Estimated by a model fitted to DFT

crystal  functional  work of interfacial separation [J m-2]
Ir3Si4(100) (Pnma) on TiGa3(001) (I4/mmm)  ML-estimated r2SCAN+rVV10  3.1
I4/mcm Mo2B(001) on P21/m ZrTe3(001)  ML-estimated r2SCAN+rVV10  2.6